Approximate values from a learned model for known or invented materials (not calculations):

Task: estimate the ML-r2SCAN meta-GGA result for Cu$_2$YHf [#59].
Answer: formation energy with spin-orbit coupling -0.16 eV/atom

Task: estimate the ML-r2SCAN meta-GGA result for SiTiRh$_2$ [#38].
Answer: formation energy with spin-orbit coupling -0.89 eV/atom